Surrogate-model predictions

the Re-terminated ReB2 (0001)–CoAl (110) interface was studied in estimated r2SCAN+rVV10 (remark: this method has passed no lab check, and failed one on pairs that react), where its work of separation W_sep equals 4.8 J/m2. Pnma PdGe(111) on P63/mmc Pt2Si3(0001) was studied in estimated r2SCAN+rVV10, where its work of separation W_sep equals 2.43 J/m2. Within estimated r2SCAN+rVV10, I41/amd YSi2(001) on R-3m RbHoSe2(11-20) (remark: this method failed a lab check: work of separation) is found to have a work of separation W_sep of 0.73 J/m2. Within estimated r2SCAN+rVV10, I41/amd MoB (001) on Pmmn CuTe (001) is found to have a work of separation W_sep of 1.06 J/m2. Within estimated r2SCAN+rVV10, Pa-3 CuS2 (100) on Ia-3 Pr2O3 (100) (remark: this method failed a lab check: work of separation) is found to have a work of separation W_sep of 1.24 J/m2. Within estimated r2SCAN+rVV10, P4/nmm Ta2Se (001) on Pnma TiSi (110) is found to have a work of separation W_sep of 0.7 J/m2. Within estimated r2SCAN+rVV10, Fm-3m HoTe (100) on Pm-3m RbAu (100) (remark: this method failed a lab check: work of separation) is found to have a work of separation W_sep of 0.74 J/m2. P-62m Pt2Ge (10-11) on I41md NbAs (001) was studied in estimated r2SCAN+rVV10, where its work of separation W_sep equals 3.96 J/m2. P212121 BaGeO3 (001) on Pnma TaVO5 (100) was studied in estimated r2SCAN+rVV10, where its work of separation W_sep equals 0.29 J/m2. Within estimated r2SCAN+rVV10, Cmcm YGe (001) on Pm-3m TlBr (100) (remark: this method failed a lab check: work of separation) is found to have a work of separation W_sep of 0.66 J/m2. the SrSnO3 (001)–Sb (0001) interface was studied in estimated r2SCAN+rVV10 (remark: this method failed a lab check: a work of adhesion's change between two substrates), where its work of separation W_sep equals 0.62 J/m2. Pm-3m BaNbO3 (110) on Fm-3m PtIn2 (111) was studied in estimated r2SCAN+rVV10, where its work of separation W_sep equals 0.98 J/m2. P4/mmm Ba2Nb5O9(001) on F-43m CuI(110) was studied in estimated r2SCAN+rVV10 (remark: this method failed a lab check: work of separation), where its work of separation W_sep equals 0.7 J/m2. I4/mmm ZrH2 (101) on P63/mmc Sr (0001) was studied in estimated r2SCAN+rVV10, where its work of separation W_sep equals 1.19 J/m2. P63/mmc Ti2InN (10-10) on Fm-3m Au (110) was studied in estimated r2SCAN+rVV10, where its work of separation W_sep equals 2.08 J/m2. Im-3m Mo (111) on P63/mmc RhTe (10-10) was studied in estimated r2SCAN+rVV10, where its work of separation W_sep equals 2.79 J/m2. Within estimated r2SCAN+rVV10, R-3c Cr2O3 (01-12) on R-3 BaSnF6 (10-10) is found to have a work of separation W_sep of 0.77 J/m2. Within estimated r2SCAN+rVV10, Pm-3m TmAu(111) on Fm-3m LaSe(100) is found to have a work of separation W_sep of 1.47 J/m2. Within estimated r2SCAN+rVV10, P42/mnm CrO2 (100) on Fm-3m PaAs (100) is found to have a work of separation W_sep of 2.81 J/m2. Pnma Co2Si (001) on Pm-3m K3OI (100) was studied in estimated r2SCAN+rVV10 (remark: this method failed a lab check: work of separation), where its work of separation W_sep equals 1.77 J/m2. I41/amd YSi2 (101) on I4/mmm La2BiO2 (101) was studied in estimated r2SCAN+rVV10, where its work of separation W_sep equals 1.84 J/m2. Fm-3m PtIn2 (111) on Fm-3m Ir2P (100) was studied in estimated r2SCAN+rVV10, where its work of separation W_sep equals 2.88 J/m2. Within estimated r2SCAN+rVV10, I4/mmm In (101) on Pm-3m YPt3 (111) is found to have a work of separation W_sep of 2.49 J/m2. Within estimated r2SCAN+rVV10, P63/mmc MoSe2 (0001) on P21/c Bi2O3 (010) is found to have a work of separation W_sep of 0.25 J/m2. Within estimated r2SCAN+rVV10, Fm-3m YSb (100) on Pm-3m Sr3SnO (110) is found to have a work of separation W_sep of 0.61 J/m2. Within estimated r2SCAN+rVV10, Fm-3m Yb (100) on Cmcm CrB (111) is found to have a work of separation W_sep of 2.64 J/m2. Fd-3m YRh2 (111) on Fm-3m NaCl (100) was studied in estimated r2SCAN+rVV10 (remark: this method failed a lab check: work of separation), where its work of separation W_sep equals 0.76 J/m2. Pm-3m YAg (111) on Fm-3m GeTe (111) was studied in estimated r2SCAN+rVV10 (remark: this method failed a lab check: work of separation), where its work of separation W_sep equals 2.36 J/m2. Within estimated r2SCAN+rVV10, Pm-3m TiRu (100) on P213 RhSi (100) is found to have a work of separation W_sep of 4.01 J/m2. P63/mmc Ru (10-10) on Pnma PtSi (100) was studied in estimated r2SCAN+rVV10, where its work of separation W_sep equals 4.17 J/m2. P63/mmc Cr2AlC (0001) on Pnma FeB (001) was studied in estimated r2SCAN+rVV10, where its work of separation W_sep equals 4.84 J/m2. P-6m2 MoC (10-11) on Pnnm CrB4 (100) was studied in estimated r2SCAN+rVV10, where its work of separation W_sep equals 4.55 J/m2.